Q: What does ML-r2SCAN+rVV10 with HSE06 band edges give for P213 CoSi(100) on I4/mmm Ba3In2O6(001) (remark: this method failed a lab check)?
A: The Ec − EF at the interface is -0.22 eV.

Q: What does ML-r2SCAN+rVV10 with HSE06 band edges give for a film of NbSe2(0001) on SrMg2N2(10-11), fit 2 (remark: this method failed a lab check)?
A: The Ec − EF at the interface is 2.43 eV.

Q: What does ML-r2SCAN+rVV10 with HSE06 band edges give for a film of Nb(110) on YOF(0001) (remark: this method failed a lab check)?
A: The Ec − EF at the interface is 2.20 eV.

Task: estimate the ML-r2SCAN+rVV10 with HSE06 band edges result for a film of TiB(001) on MgAl2C2(0001) (remark: this method failed a lab check).
Answer: Ec − EF at the interface 1.34 eV